ordered Zn0.5Mg0.5F3 (P312, #149)
functional: ML-HSE06
predicted E_gap: 2.13 eV

interface between HfMo2 and AlN(10-10)
functional: ML-r2SCAN with HSE06 band edges
remark: this method failed a lab check
n-SBH: 2.60 eV

LiRbTe (P4/nmm, #129)
functional: ML-r2SCAN+rVV10
predicted E_gap: 2.84 eV

InAs0.875Sb0.125/In0.4375Al0.5625As0.375Sb0.625 heterostructure, pseudomorphic on InAs(001)
functional: ML-HSE06 with spin–orbit coupling
remark: this method failed a lab check
conduction band offset ΔEc (positive if lower in the first layer): 1.04 eV

NbB2 on AlSb(001)
functional: ML-r2SCAN
interfacial energy: 1.36 J/m²

Sr impurity in Ni at T = 900 K
functional: ML-r2SCAN
ΔG_seg at grain boundaries: -2.15 eV

amorphous As72Nb28 oxide
functional: ML-r2SCAN with HSE06's shift
remark: a learned potential made the glass; this method failed a lab check
predicted Tauc band gap: 4.22 eV

monoclinic In6S7(100)/cubic GaAs(110) interface, coincidence cell 2
functional: ML-r2SCAN+rVV10 with HSE06 band edges
valence band offset ΔEv (positive if lower in the substrate): 0.16 eV

In0.25Ga0.75As/In0.1875Al0.8125As0.6875Sb0.3125 heterostructure, pseudomorphic on GaAs(001)
functional: ML-HSE06 with spin–orbit coupling
remark: this method failed a lab check
conduction band offset ΔEc (positive if lower in the first layer): 0.34 eV

BeTi4N2 (Cmcm, #63)
functional: ML-r2SCAN
free-carrier plasma frequency: 3.16 eV

amorphous Zn61Ga32In7 oxide
functional: ML-r2SCAN+rVV10
remark: a learned potential made the glass
Young's modulus E: 96 GPa

AlV3N (Cmcm, #63), (0 1 0)-oriented surface
functional: ML-RPBE
RPBE-calculated hydrogen adsorption energy ΔE_H*: -0.54 eV

amorphous (TiO2)0.78(CaO)0.22
functional: ML-r2SCAN+rVV10
remark: a learned potential made the glass
E_form: -3.36 eV per atom

cubic Co2FeAl(100) on a trigonal CaMg2Sb2(0001) substrate
functional: ML-r2SCAN+rVV10 with HSE06 band edges
remark: this method failed a lab check
n-SBH: 0.32 eV

LaAl0.25In0.75O3/KTaO3 heterostructure, pseudomorphic on AgTa0.25Nb0.75O3(001)
functional: an ML model of a dielectric-dependent hybrid with spin–orbit coupling
remark: this method failed a lab check
valence band offset ΔEv (positive if lower in the second layer): 0.39 eV

amorphous SiO2/HfO2 with an oxide layer of 75% Ag and 25% Gd
functional: ML-r2SCAN
remark: a learned potential made the glass; this method failed a lab check; the HfO2 is largely crystalline
Vt shift: -0.887 V